Approximate values from a learned model for real and hypothetical materials

## GeBi₉TeO (Pmm2)
ML-DFT (r2SCAN) results
bulk modulus K: 29.6 GPa

## C₈H₈Br₂CuN₄O₈ (C2/c)
ML-r2SCAN+rVV10 results
ΔE_f: -0.36 eV atom⁻¹

## (112̄0)-oriented InCo₂ surface (P3̄m1)
ML-RPBE results
energy of adsorption of OH (GGA-RPBE): 0.03 eV

## La₀.₅Bi₀.₅Ga₀.₅Sc₀.₅O₃/silver niobate heterostructure, coherently strained to (001)-oriented SrTiO₃
an ML model of a dielectric-dependent hybrid + SOC results
remark: this method failed a lab check
conduction band offset (second layer relative to the first layer): -1.66 eV

## In₆TiY (Pmn2₁)
ML-DFT (r2SCAN) results
estimated VBM–CBM gap: 0.00 eV

## monolayer BiOCl on Y(0001)
ML-r2SCAN+rVV10 with HSE06 band edges results
remark: this method failed a lab check
electron barrier height: 0.33 eV

## Cu₂P (P4/nmm), Cu and P on each other's sites, charge: 0
ML-DFT (r2SCAN) results
site-exchange energy for two neighboring atoms: 1.66 eV

## amorphous B61La39 oxide
ML-r2SCAN+rVV10 results
remark: a learned potential made the glass
energy of formation: -3.13 eV atom⁻¹

## GaNi₂S₃ (I4̄m2)
ML-DFT (r2SCAN) results
Drude plasma frequency calculated with r2SCAN: 1.54 eV

## In0.1875Al0.0625Ga0.75As/In0.3125Al0.6875P on InP(001)
ML-HSE06 + SOC results
remark: this method failed a lab check
valence band offset (first layer relative to the second layer): 0.61 eV

## (101)-oriented RuAg₄O₄ surface (I4/m)
ML-DFT (r2SCAN) results
ionization potential (IP): 5.14 eV

## (112̄0)-oriented ReY₆O₁₂ surface (R3̄)
ML-DFT (r2SCAN) results
ionization potential (IP): 2.80 eV